Crystal	Symmetry	Method	Remark	Result
CsRbNaNpO4	C2/m, monoclinic	ML-r2SCAN meta-GGA	-	electron effective mass 13.3 m_e
a-Ga0.52Al0.48O1.5	-	ML-HSE06 hybrid DFT	a learned potential made the glass	predicted gap with tail states 4.51 eV